Estimates, from a fitted model

# ML-estimated band gap [eV]; ML-estimated average volume per atom [Å³]; ML-estimated Debye temperature [K]; ML-estimated formation enthalpy per atom [eV/at.]
ordered ZnSn0.5Ge0.5P2, 1.83, 21.3, 396, -0.29
CuFe6Cr2BaO17, 1.46, 12.54, 416, -1.8
Sc2LaBa2O6, 5.19, 15.65, 416, -3.6
YLa2SeF7, 4.09, 15.78, 330, -4.1
Mo0.96Fe0.04S2, 1.78, 17.58, 315, -1.0
HfHg3Te0.3Se1.7Cl6, 2.80, 27.7, 133, -1.1
Zn2NBr0.9O0.1, 3.08, 17.67, 294, -0.67
NaBr0.08Cl0.92, 7.99, 22.9, 301, -2.1
RbLiBr1.2I0.8 [Cmcm, orthorhombic], 5.65, 33.9, 146, -1.8
cesium tetrafluoridobromate(III), 4.07, 20.7, 139, -1.7
TlCrP2Se6, 1.00, 24.9, 167, -0.39
Te4EuAl2, 1.87, 32.6, 178, -1.0
Zn4.42GaSn0.58O7, 3.05, 11.71, 437, -1.9
Cd0.99Cu0.01S, 2.41, 24.9, 217, -0.77
CdLiRbS2, 2.95, 24.1, 256, -1.2
AgSbAs2O8, 2.77, 13.41, 344, -1.3